Neural-network predictions for materials that may not exist:

InMn3O8 (R32, rhombohedral); ML-r²SCAN+U+rVV10; estimated band gap volume deformation potential: -1.20 eV
Ca3LaAsTe2S (R3m, rhombohedral); ML-r²SCAN+rVV10; Young's modulus of elasticity: 78 GPa
CaBSeS (I212121, orthorhombic); ML-r2SCAN meta-GGA; effective g_33 along the optimum direction: 68 mV m/N
MgPtIr4Ga2 (P4/mmm, tetragonal); ML-r2SCAN meta-GGA; ε_2 at 1 eV excluding the intraband (Drude) term: 31.5
KWO3(IO3) (Pna21); ML-r2SCAN meta-GGA; r²SCAN bandgap excluding SOC: 3.13 eV
Sc2Ga3Al3S12 (P312, trigonal); ML-r2SCAN meta-GGA; estimated smallest direct gap: 2.09 eV
Cs3Sn(HF2)F6 (C2/c, monoclinic); ML-HSE06 hybrid DFT; optical anisotropy Δn: 0.010
TaV3Mo4 (Pmmm, orthorhombic); ML-r2SCAN meta-GGA; DOS at the Fermi level: 0.67 per eV per atom
Lu6MgAg5 (Cmmm, orthorhombic); ML-r2SCAN meta-GGA; second-order elastic constant C12: 43 GPa
SrClF (P4/nmm, tetragonal); ML-r2SCAN meta-GGA; constant-volume specific heat (Cv, 298 K): 0.491 J/(g K)
Si5Ge5Pt2Rh2 (P-3m1, trigonal); ML-r2SCAN meta-GGA; reflectance (λ = 450 nm): 47.8 %
K2PuBr6 (P21/c, monoclinic); ML-r²SCAN with spin–orbit coupling; conduction-band spin-splitting constant α: 0.0000 eV Å